Machine-learning estimates, not calculations

When the Fᵢ-Fe_Hf associate in monoclinic hafnium oxide is calculated with estimated HSE06 (remark: shallow levels aren't counted), the acceptor level (-1/0) above Ev is 1.14 eV.
We ran ML-estimated HSE06 on La on In's site next to Ti on In's site in bixbyite In2O3 (space group Ia-3) and found that its binding energy of the complex (neutral pair from neutral constituents, positive means attraction) is 0.18 eV.
We ran ML-estimated HSE06 on Zn-vacancy-assisted migration of Zn-site Si in zinc blende ZnTe (space group F4̄3m, no. 216) (neutral charge state) and found that its migration barrier is 1.92 eV.
When the Zr_Zn-C_O associate in wurtzite zinc oxide (space group P6₃mc, no. 186) is calculated with surrogate HSE06, the binding energy of the complex ((C_O-Zr_Zn)•• from C_O× + Zr_Zn••, positive means attraction) is 0.15 eV.
When Se on O's site next to interstitial K in anatase TiO2 (space group I41/amd) is calculated with ML-HSE06, the binding energy of the complex ((Se_O-Kᵢ)••••••• from Se_O•••••• + Kᵢ•, positive means attraction) is -0.52 eV.
When interstitial Nb (Nbᵢ) diffusion in α-quartz silica (space group P3₂21, no. 154) (neutral charge state) is calculated with ML-predicted r2SCAN, the migration barrier is 0.86 eV.
When Mo on Ga's site next to P on Ga's site in β-Ga2O3 (space group C2/m) is calculated with ML-estimated HSE06, the binding energy of the complex (neutral pair from neutral constituents, positive means attraction) is 0.24 eV.
When the Crᵢ-Sr_Al associate in corundum (alumina) is calculated with ML-HSE06, the binding energy of the complex (neutral pair from neutral constituents, positive means attraction) is 4.96 eV.
We ran ML-HSE06 on the Li_Si-Bi_C associate in 4H-silicon carbide (remark: shallow levels aren't counted) and found that its double acceptor level (-2/-1) above Ev is 1.93 eV.
We ran ML-estimated HSE06 on the P_As-Ga_As associate in zinc blende gallium arsenide and found that its binding energy of the complex ((Ga_As-P_As)• from Ga_As• + P_As×, positive means attraction) is 0.17 eV.
When the Nᵢ-Au_Si associate in diamond cubic silicon (space group Fd3̄m, no. 227) is calculated with ML-estimated HSE06 (remark: shallow levels aren't counted), the donor level (0/+1) above Ev is 0.13 eV.
We ran surrogate HSE06 on the S_O-F_O associate in cubic scandium oxide and found that its binding energy of the complex ((F_O-S_O)′ from F_O′ + S_O×, positive means attraction) is 0.5 eV.
When the Cᵢ-Re_Zr associate in monoclinic zirconia (space group P2₁/c, no. 14) is calculated with surrogate HSE06, the binding energy of the complex ((Re_Zr-Cᵢ)••• from Re_Zr•• + Cᵢ•, positive means attraction) is 0.52 eV.
We ran estimated HSE06 on the Oᵢ-Fᵢ associate in cubic diamond (carbon) and found that its binding energy of the complex ((Fᵢ-Oᵢ)′ from Fᵢ′ + Oᵢ×, positive means attraction) is 1.19 eV.
When interstitial Ni next to interstitial O in 2H-WSe2 (space group P63/mmc) is calculated with ML-predicted HSE06, the binding energy of the complex ((Niᵢ-Oᵢ)′′ from Niᵢ× + Oᵢ′′, positive means attraction) is 0.37 eV.
When interstitial Mo (Moᵢ) diffusion in zinc blende gallium phosphide (space group F4̄3m, no. 216) (3+ charge state) is calculated with ML-estimated HSE06, the migration barrier is 1.84 eV.
When the Re_Al-Hf_Al associate in wurtzite aluminum nitride (space group P6₃mc, no. 186) is calculated with ML-estimated HSE06, the binding energy of the complex (neutral pair from neutral constituents, positive means attraction) is 1.5 eV.
We ran surrogate HSE06 on In on Zn's site next to interstitial C in zinc-blende ZnS (space group F-43m) and found that its binding energy of the complex ((In_Zn-Cᵢ)′ from In_Zn• + Cᵢ′′, positive means attraction) is 1.41 eV.
When Ta-vacancy-assisted migration of Ta-site Mg in bcc tantalum (space group Im3̄m, no. 229) is calculated with surrogate r2SCAN, the migration barrier is 0.78 eV.
We ran ML-predicted HSE06 on Ca on La's site next to Si on La's site in hexagonal La2O3 (space group P-3m1) (remark: shallow levels aren't counted) and found that its double donor level (+1/+2) above Ev is 0.64 eV.
When the P_O-N_O associate in cubic yttrium oxide is calculated with ML-estimated HSE06 (remark: shallow levels aren't counted), the transition level (+4/+6) below Ec is 4.58 eV.
We ran ML-estimated HSE06 on the Zr_Si-Nb_Si associate in beta-silicon nitride and found that its binding energy of the complex ((Nb_Si-Zr_Si)• from Nb_Si• + Zr_Si×, positive means attraction) is 0.22 eV.
We ran ML-predicted HSE06 on the Te_N-I_N associate in wurtzite gallium nitride and found that its binding energy of the complex (n-type limit, EF = Ec, positive means attraction) is 0.11 eV.
When the Crᵢ-Te_Ge associate in diamond-cubic germanium is calculated with estimated HSE06, the binding energy of the complex (neutral pair from neutral constituents, positive means attraction) is 0.49 eV.
We ran ML-HSE06 on the Zr_In-Hf_In associate in monoclinic IGZO (InGaZnO₄) (space group P2/m, no. 10) (modeled as an ordered alloy) and found that its binding energy of the complex (neutral pair from neutral constituents, positive means attraction) is -0.06 eV.
We ran surrogate HSE06 on the Nᵢ-Sn_In associate in zinc blende indium phosphide (remark: shallow levels aren't counted) and found that its double donor level (+1/+2) above Ev is 0.14 eV.
When the Sr_La-As_La associate in rhombohedral lanthanum aluminate (space group R3̄c, no. 167) is calculated with surrogate HSE06, the binding energy of the complex ((As_La-Sr_La)′′′′′ from As_La′′′′ + Sr_La′, positive means attraction) is -0.41 eV.